Calculated results with some random noise added

crystal, symmetry, system, theory, remark, result
aluminum nitride (AlN), -, S–Mg complex (S_N–Mg_Al), approximate HSE06, -, binding energy (positive if they attract) (Mg_Al(0) + S_N(+1) → Mg_Al–S_N(+1)) 0.09 eV
m-hafnium oxide, -, F–Mg complex (F_i–Mg_Hf), approximate HSE06, Mg_Hf–F_i(-1) can rearrange into a lower defect; Mg_Hf–F_i can rearrange into a lower defect; the host may rearrange around F_i(0); F_i can rearrange into a lower defect, binding energy (positive if they attract) (between neutral defects) 0.48 eV
alpha-tin monoxide, -, vacancy–F complex (V_O–F_O), approximate HSE06, -, binding energy (positive if they attract) (F_O(+1) + v_O(+2) → F_O–v_O(+3)) -0.19 eV
α-quartz silica, -, S–As complex (S_O–As_Si), approximate HSE06, -, binding energy (positive if they attract) (As_Si(0) + S_O(0) → As_Si–S_O(0)) 1.22 eV
wurtzite beryllium oxide, -, vacancy–vacancy complex (V_O–V_O), approximate HSE06, -, binding energy (positive if they attract) (v_O(0) + v_O(0) → v_O–v_O(0)) 0.22 eV
diamond cubic Si, Fd-3m, Sb on Si's site next to Te on Si's site, approximate HSE06, -, binding energy (positive if they attract) (Sb_Si(+1) + Te_Si(+1) → Sb_Si–Te_Si(+2)) -0.62 eV
4H-silicon carbide, "P63mc, No. 186", F–As complex (F_C–As_Si), approximate HSE06, -, binding energy (positive if they attract) (Fermi level at mid-gap) 0.98 eV
HZO (HfZrO4), "Pc, No. 7", "F–Al complex (F_O–Al_Hf), chemically ordered alloy", approximate HSE06, -, binding energy (positive if they attract) (Al_Hf(0) + F_O(+1) → Al_Hf–F_O(+1)) 0.41 eV
calcium fluoride (CaF2), "Fm-3m, No. 225", Na–La complex (Na_Ca–La_Ca), approximate HSE06, -, binding energy (positive if they attract) (La_Ca(+1) + Na_Ca(-1) → La_Ca–Na_Ca(0)) 0.68 eV
zinc-blende GaAs, F-43m, S on As's site next to interstitial H, approximate HSE06, -, binding energy (positive if they attract) (S_As(+1) + H_i(+1) → S_As–H_i(+2)) -0.8 eV
cubic Sc2O3, Ia-3, F on O's site next to a vacancy of O, approximate HSE06, -, binding energy (positive if they attract) (F_O(-1) + v_O(-1) + e⁻ → F_O–v_O(-3)) 0.24 eV
beta-silicon nitride, "P63/m, No. 176", H–vacancy complex (H_i–V_Si), approximate HSE06, the host may rearrange around v_Si–H_i(-1); v_Si can rearrange into a lower defect, binding energy (positive if they attract) (v_Si(-2) + H_i(+1) → v_Si–H_i(-1)) 3.24 eV